{"formula": "Cu2SnTe4", "sg": "I-42m, no. 121", "xc": "ML-r2SCAN+rVV10", "G [GPa]": 10.3}
{"formula": "SrW3P2", "sg": "C2/m", "case": "(11-3) surface", "xc": "ML-r2SCAN", "WF [eV]": 3.68}
{"formula": "Fm-3m CaF2(111) on Fm-3m HoN(100), fit 2", "xc": "ML-r2SCAN+rVV10", "remark": "this method failed a lab check", "W_sep [J/m2]": 0.64}
{"formula": "Mo (100) on BiCuS2 (001)", "xc": "ML-r2SCAN+rVV10", "remark": "this method failed a lab check", "W_sep [J/m2]": 3.08}